Estimates for ideal, clean interfaces

ML-predicted r2SCAN+rVV10 predicts that hexagonal WS2 (0001)/trigonal Tm2O2S (0001) has a work of interfacial separation of 0.37 J/m². ML-predicted r2SCAN+rVV10 gives trigonal Ti2O (10-10)/SiO2 (100) [I-42d] (remark: this method failed a lab check: work of separation) a work of interfacial separation of 3.19 J/m².